Learned estimates of DFT results for possibly hypothetical materials (not simulated directly):

[ML-r²SCAN+rVV10] bilayer CuSrS4 (remark: this method failed a lab check): ideal work of separation = 0.380 J/m2
[ML-DFT-r2SCAN] Mo2Be3P2 in C2/m, monoclinic, (001) surface: surface energy σ = 1.03 J/m2
[ML-r²SCAN with HSE06's shift] Se-Ge-Te-Sb glass (13 at.% Ge, 11 at.% Te and 8 at.% Sb, balance Se) (remark: a learned potential made the glass; this method failed a lab check): estimated Tauc bandgap Eg = 1.33 eV
[ML-r²SCAN+rVV10] CsKPdS2 in Imm2, orthorhombic, temperature: 300: isotopically pure average lattice thermal conductivity at room temperature (r2SCAN, BTE) = 2.41 W m-1 K-1
[ML-DFT-HSE06] Rb7Cu3SnBrCl11 in Cc, monoclinic, (101) surface, from the bulk band edges: ionization potential = 5.07 eV
[ML-DFT-r2SCAN] interface between crystalline Cu3Mg and Al2O3 (remark: a learned potential made the glass): ideal work of separation with unrelaxed surfaces = 1.70 J/m2
[ML-r²SCAN+rVV10] Hf33.5Si5O30.8N30.8 glass (remark: a learned potential made the glass): Young's modulus = 163 GPa
[ML-DFT-HSE06] Si7B5C7 in P21/c: high-frequency relative permittivity = 7.17